| Compound | Space group | System | Theory | Result |
|---|---|---|---|---|
| ScVNi2Sn2 | Pmn21 | (010) surface | ML-DFT-r2SCAN | VBM depth below vacuum 4.12 eV |
| La₅Si₃/ZnO(0001) interface | - | - | ML-DFT-r2SCAN | energy per unit interface area -4.13 J m⁻² |